Estimated by a model fitted to DFT

crystal & symmetry & system & method & remark & result \\
\hline
A-lanthanum oxide & - & N–Li complex (N_O–Li_La) & ML-hybrid DFT (HSE06) & shallow levels aren't counted & transition level (0/2-) above E_v 2.57 eV \\
gallium antimonide & F-43m & interstitial F diffusion, zinc-blende, singly negative & ML-estimated DFT (r2SCAN) & - & migration barrier 0.9 eV \\
anatase titanium dioxide & - & H–C complex (H_i–C_i) & ML-estimated hybrid DFT (HSE06) & - & E_bind (neutral defects, isolated defects minus complex) 0.73 eV \\
w-aluminum nitride & - & Zn–Na complex (Zn_Al–Na_Al) & ML-hybrid DFT (HSE06) & - & E_bind (Na_Al^{1+} + Zn_Al^{0} ⇌ (Na_Al–Zn_Al)^{1+}, isolated defects minus complex) 0.43 eV \\
monoclinic HfO2 & P21/c & Br on O's site next to interstitial Li & estimated hybrid DFT (HSE06) & shallow levels aren't counted & transition level (2+/0) below E_c 0.77 eV \\
zinc oxide & P6_3mc & interstitial F diffusion, wurtzite, singly positive & surrogate hybrid DFT (HSE06) & - & migration barrier 1.69 eV \\
wurtzite gallium nitride & P6_3mc & In–Ag complex (In_Ga–Ag_Ga) & ML-predicted hybrid DFT (HSE06) & - & E_bind (Ag_Ga^{0} + In_Ga^{0} ⇌ (Ag_Ga–In_Ga)^{0}, isolated defects minus complex) 0.02 eV \\
beta-Si3N4 & P63/m & Al on Si's site next to Ca on Si's site & ML-predicted hybrid DFT (HSE06) & shallow levels aren't counted & double acceptor level (1-/2-) above E_v 1.85 eV \\